Estimated by a model fitted to DFT

With estimated r²SCAN+rVV10, we obtain for P63/mcm Sc5Si3(10-10) on Pm-3m CsPbF3(110) (remark: this method failed a lab check: work of separation) a separation work of 1.39 J m⁻². Calculations on the orthorhombic NdRhO3(001)/hexagonal SrP(10-10) interface with estimated r²SCAN+rVV10 yield a separation work of 2.37 J m⁻². With estimated r²SCAN+rVV10, we obtain for the hexagonal NiAs(10-11)/tetragonal SrGa4(103) interface a separation work of 1.82 J m⁻². With estimated r²SCAN+rVV10, we obtain for CoAl(110) on top of O-terminated PdCoO2(0001) (remark: this method has passed no lab check, and failed one on pairs that react) an ideal work of separation (W_sep) of 3.84 J m⁻². With estimated r²SCAN+rVV10, we obtain for the cubic AlSb(100)/hexagonal GdInO3(10-10) interface a separation work of 1.95 J m⁻². Calculations on Ir(001) on top of CoO-terminated PtCoO2(01−11) with estimated r²SCAN+rVV10 (remark: this method has passed no lab check, and failed one on pairs that react) yield an ideal work of separation (W_sep) of 3.07 J m⁻². Calculations on Mg(0001) on top of Si-terminated La2SiO5(010) with estimated r²SCAN+rVV10 (remark: this method failed a lab check: a work of adhesion's change between two substrates) yield an ideal work of separation (W_sep) of 0.73 J m⁻². Calculations on Fm-3m Ir(110) on P63/mmc Lu(0001) with estimated r²SCAN+rVV10 yield a separation work of 5.62 J m⁻². With estimated r²SCAN+rVV10, we obtain for the tetragonal Mo2B(001)/orthorhombic AlInN2(100) [wurtzite (11-20)] interface (remark: this method failed a lab check: work of separation) a separation work of 3.49 J m⁻². With estimated r²SCAN+rVV10, we obtain for the trigonal SrMg2Sb2(0001)/rhombohedral KLaTe2(10-11) interface a separation work of 0.41 J m⁻². With estimated r²SCAN+rVV10, we obtain for the cubic ZrN(100)/cubic Bi12GeO20(100) interface (remark: this method failed a lab check: work of separation) a separation work of 2.07 J m⁻². With estimated r²SCAN+rVV10, we obtain for the cubic LiGa(111)/orthorhombic Ag3AsS4(010) interface (remark: this method failed a lab check: work of separation) a separation work of 1.53 J m⁻². With estimated r²SCAN+rVV10, we obtain for W(110) on top of PdCoO2(01−12) (remark: this method has passed no lab check, and failed one on pairs that react) an ideal work of separation (W_sep) of 3.6 J m⁻². Calculations on Mg(0001) on top of PtSi(210) with estimated r²SCAN+rVV10 (remark: this method has passed no lab check, and failed one on pairs that react) yield an ideal work of separation (W_sep) of 2.23 J m⁻². Calculations on P42/n Zr3Ge(100) on Pm-3m PaIr3(100) with estimated r²SCAN+rVV10 yield a separation work of 5.19 J m⁻². Calculations on the tetragonal CuBS2(103)/hexagonal BN(0001) interface with estimated r²SCAN+rVV10 yield a separation work of 0.31 J m⁻². Calculations on TiN(001) on top of OsB2(210) with estimated r²SCAN+rVV10 (remark: this method has passed no lab check, and failed one on pairs that react) yield an ideal work of separation (W_sep) of 1.72 J m⁻². With estimated r²SCAN+rVV10, we obtain for Pd(001) on top of Mo-terminated Mo3Si(001) (remark: this method has passed no lab check, and failed one on pairs that react) an ideal work of separation (W_sep) of 4.42 J m⁻². With estimated r²SCAN+rVV10, we obtain for the tetragonal ZrO2(001)/cubic NaI(100) interface a separation work of 0.29 J m⁻². With estimated r²SCAN+rVV10, we obtain for P63/mmc Re(0001) on P4/mcc TaTe4(100) a separation work of 1.32 J m⁻². Calculations on the cubic Pt(111)/cubic CoSi(100) interface with estimated r²SCAN+rVV10 yield a separation work of 3.84 J m⁻². Calculations on the orthorhombic Cu2SnTe3(010)/trigonal Ge2Sb2Te5(0001) interface with estimated r²SCAN+rVV10 (remark: this method failed a lab check: work of separation) yield a separation work of 0.22 J m⁻². With estimated r²SCAN+rVV10, we obtain for Immm RbO(001) on I-4 ZnGa2Te4(100) a separation work of 0.3 J m⁻². Calculations on Co(0001) on top of N-terminated Ta2N(11−21) with estimated r²SCAN+rVV10 (remark: this method has passed no lab check, and failed one on pairs that react) yield an ideal work of separation (W_sep) of 3.13 J m⁻². Calculations on the orthorhombic SiS2(110)/TiO2(112) (I41/amd) interface with estimated r²SCAN+rVV10 yield a separation work of 0.22 J m⁻². Calculations on C2/m CoGe(001) on P213 CoSi(110) with estimated r²SCAN+rVV10 yield a separation work of 3.36 J m⁻². With estimated r²SCAN+rVV10, we obtain for the hexagonal Ti2InN(0001)/orthorhombic BaCO3(001) interface (remark: this method failed a lab check: work of separation) a separation work of 0.4 J m⁻². Calculations on Pm-3m YZn(100) on Aea2 Si2CN4(100) with estimated r²SCAN+rVV10 (remark: this method failed a lab check: work of separation) yield a separation work of 2.25 J m⁻². Calculations on AgMg(110) on top of MoN-terminated MoN(11−20) with estimated r²SCAN+rVV10 (remark: this method has passed no lab check, and failed one on pairs that react) yield an ideal work of separation (W_sep) of 2.34 J m⁻². Calculations on the cubic Co(100)/cubic LaH2(110) interface with estimated r²SCAN+rVV10 yield a separation work of 1.78 J m⁻². With estimated r²SCAN+rVV10, we obtain for Fm-3m Pd(111) on I4/mcm TiSb2(101) a separation work of 3.23 J m⁻². With estimated r²SCAN+rVV10, we obtain for the tetragonal TiAl(110)/orthorhombic Ag3Sn(100) interface a separation work of 2.35 J m⁻².